Surrogate-model predictions

Calculations on CuAu3(100) [Pm-3m] grown on ZrS(001) [P4/nmm] with ML-predicted r2SCAN+rVV10 yield a work of separation of 1.2 J/m².